Learned estimates of DFT results for materials that may not exist.

We ran ML-HSE06 + SOC on In0.75Al0.25As0.125Sb0.875/InSb on In0.875Al0.125Sb(001) (remark: this method failed a lab check) and found that its valence band offset E_v(In0.75Al0.25As0.125Sb0.875) − E_v(InSb) is -0.10 eV. When In0.6875Ga0.3125As0.25P0.75/Al0.0625Ga0.9375As0.25P0.75, (110) orientation, at the in-plane lattice constant of AlAs0.9375Sb0.0625 is calculated with ML-HSE06 + SOC (remark: this method failed a lab check), the valence band offset E_v(In0.6875Ga0.3125As0.25P0.75) − E_v(Al0.0625Ga0.9375As0.25P0.75) is 0.02 eV. We ran ML-HSE06 + SOC on GaAs/Al0.125Ga0.875P, (001) orientation, at the in-plane lattice constant of GaAs (remark: this method failed a lab check) and found that its valence band offset E_v(GaAs) − E_v(Al0.125Ga0.875P) is 0.35 eV. When ZnO/Mg0.1875Zn0.8125O on Al0.4375Ga0.5625N(0001) is calculated with ML-HSE06 + SOC (remark: this method failed a lab check), the valence band offset E_v(ZnO) − E_v(Mg0.1875Zn0.8125O) is 0.16 eV. When In0.6875Al0.3125As0.75Sb0.25/In0.5Al0.3125Ga0.1875P, (001) orientation, at the in-plane lattice constant of InP is calculated with ML-HSE06 + SOC (remark: this method failed a lab check), the valence band offset E_v(In0.6875Al0.3125As0.75Sb0.25) − E_v(In0.5Al0.3125Ga0.1875P) is 0.69 eV. When In0.25Ga0.75As0.6875Sb0.3125/AlAs0.25Sb0.75, (001) orientation, at the in-plane lattice constant of AlAs0.375Sb0.625 is calculated with ML-HSE06 + SOC (remark: this method failed a lab check), the valence band offset E_v(In0.25Ga0.75As0.6875Sb0.3125) − E_v(AlAs0.25Sb0.75) is 0.22 eV. We ran ML-HSE06 + SOC on In0.375Ga0.625As/AlAs0.4375Sb0.5625 on InP(001) (remark: this method failed a lab check) and found that its valence band offset E_v(In0.375Ga0.625As) − E_v(AlAs0.4375Sb0.5625) is 0.02 eV. When In0.6875Al0.3125As0.625P0.375/InAs0.25P0.75 on InP(001) is calculated with ML-HSE06 + SOC (remark: this method failed a lab check), the valence band offset E_v(In0.6875Al0.3125As0.625P0.375) − E_v(InAs0.25P0.75) is -0.01 eV. When In0.5Ga0.5As/In0.625Al0.25Ga0.125As0.75Sb0.25, (001) orientation, at the in-plane lattice constant of In0.5625Ga0.4375As is calculated with ML-HSE06 + SOC (remark: this method failed a lab check), the valence band offset E_v(In0.5Ga0.5As) − E_v(In0.625Al0.25Ga0.125As0.75Sb0.25) is -0.23 eV. We ran ML-HSE06 + SOC on In0.6875Al0.125Ga0.1875As0.875Sb0.125/AlAs0.1875Sb0.8125 on InP(001) (remark: this method failed a lab check) and found that its valence band offset E_v(In0.6875Al0.125Ga0.1875As0.875Sb0.125) − E_v(AlAs0.1875Sb0.8125) is -0.14 eV. When Ge0.9375Sn0.0625/ZnSe, (110) orientation, at the in-plane lattice constant of Al0.25Ga0.75Sb is calculated with ML-HSE06 + SOC (remark: this method failed a lab check), the valence band offset E_v(Ge0.9375Sn0.0625) − E_v(ZnSe) is 1.34 eV. We ran ML-HSE06 + SOC on AlP/Ge0.9375Sn0.0625, (001) orientation, at the in-plane lattice constant of In0.125Al0.875P (remark: this method failed a lab check) and found that its valence band offset E_v(AlP) − E_v(Ge0.9375Sn0.0625) is -1.94 eV. When Al0.1875Ga0.8125P/In0.625Al0.375As, (001) orientation, at the in-plane lattice constant of GaP is calculated with ML-HSE06 + SOC (remark: this method failed a lab check), the valence band offset E_v(Al0.1875Ga0.8125P) − E_v(In0.625Al0.375As) is -0.81 eV. We ran ML-HSE06 + SOC on In0.5625Ga0.4375As/In0.8125Ga0.1875P0.5Sb0.5 on GaSb(001) (remark: this method failed a lab check) and found that its valence band offset E_v(In0.5625Ga0.4375As) − E_v(In0.8125Ga0.1875P0.5Sb0.5) is -0.07 eV. When CdS0.375Te0.625/Cd0.0625Mg0.9375Se0.375Te0.625, (001) orientation, at the in-plane lattice constant of Hg0.375Mg0.625Te is calculated with ML-HSE06 + SOC (remark: this method failed a lab check), the valence band offset E_v(CdS0.375Te0.625) − E_v(Cd0.0625Mg0.9375Se0.375Te0.625) is 0.47 eV. We ran ML-HSE06 + SOC on InAs/In0.375Ga0.625As0.25P0.75, (001) orientation, at the in-plane lattice constant of GaAs (remark: this method failed a lab check) and found that its valence band offset E_v(InAs) − E_v(In0.375Ga0.625As0.25P0.75) is 0.65 eV.